Machine-learning estimates, not calculations

| compound | symmetry | case | functional | remark | result |
|---|---|---|---|---|---|
| ZB gallium arsenide | - | Ga interstitial complexed with Cl at an interstitial site (Ga(i)–Cl(i)) | ML-hybrid DFT (HSE06) | - | E_bind (positive means attraction) for Cl(i)⁻¹ + Ga(i)⁺¹ ⇌ (Cl(i)–Ga(i))⁰ 0.89 eV |
| α-quartz SiO2 | P3221 | Ca on Si's site next to Ga on Si's site | estimated hybrid DFT (HSE06) | shallow levels aren't counted | (-1/-2) level relative to the valence band maximum 3.57 eV |
| diamond cubic silicon | Fd-3m | K at an interstitial site complexed with Cu at an interstitial site (K(i)–Cu(i)) | ML-estimated hybrid DFT (HSE06) | - | E_bind (positive means attraction) for Cu(i)⁰ + K(i)⁺¹ ⇌ (Cu(i)–K(i))⁺¹ 0.19 eV |
| wurtzite AlN | P63mc | As on Al's site next to In on Al's site | ML-estimated hybrid DFT (HSE06) | - | E_bind (positive means attraction) for As(Al)⁻² + In(Al)⁰ ⇌ (As(Al)–In(Al))⁻² 0.24 eV |
| monoclinic zirconia | P2_1/c | vanadium at an interstitial site complexed with an Y atom occupying a Zr lattice site | ML-estimated hybrid DFT (HSE06) | - | E_bind (positive means attraction) for Y(Zr)⁻¹ + vanadium(i)⁺² ⇌ (Y(Zr)–vanadium(i))⁺¹ 0.61 eV |
| HfSiO4 | I41/amd | Sb on Hf's site next to interstitial H | ML-predicted hybrid DFT (HSE06) | shallow levels aren't counted | (-2/-3) level relative to the valence band maximum 7.1 eV |
| wurtzite ZnO | P63mc | vacancy of Zn next to interstitial Cu | ML-predicted hybrid DFT (HSE06) | shallow levels aren't counted | (0/-1) level relative to the valence band maximum 1.87 eV |
| C | Fd-3m | Mg on C's site next to interstitial Ni | ML-estimated hybrid DFT (HSE06) | shallow levels aren't counted | (+1/0) level relative to the valence band maximum 1.57 eV |
| monoclinic HfO2 | P21/c | Ca on Hf's site next to interstitial Be | ML-predicted hybrid DFT (HSE06) | - | E_bind (positive means attraction) for Ca(Hf)⁻² + Be(i)⁰ ⇌ (Ca(Hf)–Be(i))⁻² 0.34 eV |
| molybdenite (molybdenum disulfide) | P6_3/mmc | F at an interstitial site complexed with a P atom occupying a S lattice site (F(i)–P(S)) | ML-estimated hybrid DFT (HSE06) | - | E_bind (positive means attraction) for P(S)⁻¹ + F(i)⁻¹ + h⁺ ⇌ (P(S)–F(i))⁻¹ 0.16 eV |
| rutile germanium dioxide | - | Mn at an interstitial site complexed with Co at an interstitial site (Mn(i)–Co(i)) | ML-hybrid DFT (HSE06) | - | E_bind (positive means attraction) for neutral defects 0.84 eV |
| hexagonal lanthanum oxide | P-3m1 | La vacancy complexed with a C atom occupying an O lattice site (VLa–CO) | ML-estimated hybrid DFT (HSE06) | - | E_bind (positive means attraction) for C(O)⁺² + V(La)⁻³ ⇌ (C(O)–V(La))⁻¹ 2.27 eV |
| 4H-silicon carbide | - | vacancy-mediated Y diffusion on the C sublattice, singly negative | ML-predicted hybrid DFT (HSE06) | - | migration barrier 4.76 eV |
| beta-gallium oxide | - | Sn atom occupying a Ga lattice site complexed with an Ag atom occupying a Ga lattice site (SnGa–AgGa) | estimated hybrid DFT (HSE06) | - | E_bind (positive means attraction) for Ag(Ga)⁺¹ + Sn(Ga)⁺¹ ⇌ (Ag(Ga)–Sn(Ga))⁺² -0.22 eV |
| diamond-cubic germanium | - | vacancy-mediated Mg diffusion on the Ge sublattice, doubly positive | ML-predicted DFT (r2SCAN) | - | migration barrier 1.25 eV |
| WC-type tantalum nitride | - | vacancy-mediated O diffusion on the Ta sublattice | ML-estimated DFT (r2SCAN) | - | migration barrier 3.8 eV |
| ZB indium phosphide | - | Mn atom occupying an In lattice site complexed with a C atom occupying a P lattice site (MnIn–CP) | ML-estimated hybrid DFT (HSE06) | shallow levels aren't counted | (0/-1) level's depth below the conduction band minimum 0.71 eV |
| zincblende gallium phosphide | - | vacancy-mediated As diffusion on the P sublattice, triply positive | estimated hybrid DFT (HSE06) | - | migration barrier 2.38 eV |
| HZO (HfZrO4) | Pc | Ti atom occupying a Hf lattice site complexed with a Sr atom occupying a Hf lattice site (TiHf–SrHf), alloy with ordered site occupancy | surrogate hybrid DFT (HSE06) | - | E_bind (positive means attraction) for Fermi level at the host's own trapped hole's level 0.13 eV |
| θ-alumina | C2/m | Li at an interstitial site complexed with a S atom occupying an O lattice site (Li(i)–S(O)) | ML-estimated hybrid DFT (HSE06) | shallow levels aren't counted | (+1/-1) level relative to the valence band maximum 6.14 eV |
| zircon (ZrSiO4) | - | Na at an interstitial site complexed with an In atom occupying a Zr lattice site (Na(i)–In(Zr)) | ML-estimated hybrid DFT (HSE06) | shallow levels aren't counted | (+1/0) level relative to the valence band maximum 0.15 eV |
| wurtzite gallium nitride | - | Pd diffusing interstitially, triply positive | surrogate DFT (r2SCAN) | - | migration barrier 1.21 eV |
| magnesium oxide (MgO) | Fm-3m | F atom occupying an O lattice site complexed with an As atom occupying a Mg lattice site (FO–AsMg) | ML-estimated hybrid DFT (HSE06) | shallow levels aren't counted | (+3/+2) level relative to the valence band maximum 1.89 eV |
| tetragonal tin monoxide | - | Zr diffusing interstitially, net charge +4 | ML-estimated hybrid DFT (HSE06) | - | migration barrier 1.26 eV |
| cubic scandium oxide | - | F at an interstitial site complexed with a La atom occupying a Sc lattice site (F(i)–La(Sc)) | ML-hybrid DFT (HSE06) | - | E_bind (positive means attraction) for La(Sc)⁰ + F(i)⁻¹ ⇌ (La(Sc)–F(i))⁻¹ 0.52 eV |
| c-boron nitride | - | Ti atom occupying a B lattice site complexed with a Be atom occupying a B lattice site (TiB–BeB) | ML-hybrid DFT (HSE06) | - | E_bind (positive means attraction) for Be(B)⁻¹ + Ti(B)⁰ ⇌ (Be(B)–Ti(B))⁻¹ 0.12 eV |
| zincblende gallium antimonide | F-43m | Al atom occupying a Ga lattice site complexed with an Al atom occupying a Ga lattice site (AlGa–AlGa) | surrogate hybrid DFT (HSE06) | - | E_bind (positive means attraction) for neutral defects -0.03 eV |
| α-calcium fluoride | - | H at an interstitial site complexed with a C atom occupying a F lattice site (H(i)–C(F)) | ML-predicted hybrid DFT (HSE06) | - | E_bind (positive means attraction) for n-type limit, E_F = E_c -0.81 eV |
| CuAu-type GaInAs2 | - | Cu atom occupying a Ga lattice site complexed with an Al atom occupying an In lattice site (CuGa–AlIn), alloy with ordered site occupancy | estimated hybrid DFT (HSE06) | - | E_bind (positive means attraction) for Al(In)⁰ + Cu(Ga)⁰ ⇌ (Al(In)–Cu(Ga))⁰ 0.01 eV |
| sinoite (disilicon dinitride oxide) | - | Te atom occupying a N lattice site complexed with a C atom occupying a N lattice site (TeN–CN) | ML-predicted hybrid DFT (HSE06) | - | E_bind (positive means attraction) for C(N)⁻¹ + Te(N)⁻¹ ⇌ (C(N)–Te(N))⁻² -0.16 eV |
| WSe2 | P63/mmc | H migration by the interstitial mechanism, bulk 2H, charge -1 | ML-DFT (r2SCAN) | - | migration barrier 0.9 eV |